Surrogate-model predictions

ferroelectric orthorhombic hafnium dioxide, F on the O site next to In on the Hf site by surrogate HSE06 hybrid DFT (remark: shallow levels aren't counted) -> donor ionization energy (+1/0) 5.67 eV